## scheelite-type CaZnF₄(112) deposited on orthorhombic germanium selenide (100)
ML-r²SCAN+rVV10 results
remark: this method failed a lab check
ideal work of separation: 0.34 J/m²

## glassy In₂₃.₁Si₁₀.₆Ga₄.₂O₆₂.₁
ML-r²SCAN+rVV10 results
remark: a learned potential made the glass
gravimetric density: 5.44 g/cm^3

## Sr₂CuO₂I₂ (I4/mmm, No. 139)
ML-r²SCAN results
CBM effective mass: 1.10 m_e

## Pb2O3 (P21), O vacancy
ML-HSE06 results
remark: further charges may be stable
acceptor ionization energy (0/−1): 1.50 eV

## B2O3 (Pbcn), (010) surface, from the bulk band edges
ML-r²SCAN results
ionization potential: 8.47 eV

## Zn (P4₁32, No. 213), dilute-limit Ga incorporation
ML-r²SCAN results
solution enthalpy referenced to the pure solute element: 0.13 eV

## Pt2ZnIn2 (P-3m1), (01-11) surface
ML-r²SCAN results
work function φ: 4.34 eV

## α-Ti₃SiC₂(0001) on cubic hafnium oxide (110)
ML-r²SCAN+rVV10 with HSE06 band edges results
remark: this method failed a lab check
electron Schottky barrier: 0.69 eV

## YAlN₂ (Pna2₁, No. 33), (100) surface
ML-r²SCAN results
ionization potential: 3.35 eV

## Sc₄UAg₂F₁₉ (Aem2, No. 39)
ML-r²SCAN results
hole eff. mass: 15.8 m_e

## Mg3Al3Au2B (C2/m), (101) surface
ML-r²SCAN results
work function φ: 4.01 eV

## MgBe4S5 (P3m1), F on S's site, in the growth that favours it most
ML-r²SCAN with HSE06 band edges results
remark: further charges may be stable
defect formation energy at mid-gap: 0.98 eV